Estimated by a model fitted to DFT

Ta₃B₂(100) grown on RuSb₂(110) / ML-predicted r2SCAN+rVV10 (remark: this method failed a lab check: work of separation) / work of separation: 3.29 J/m²
Pa-3 CuS2(100) on Fm-3m Mg2Sn(111) / ML-predicted r2SCAN+rVV10 (remark: this method failed a lab check: work of separation) / work of separation: 1.03 J/m²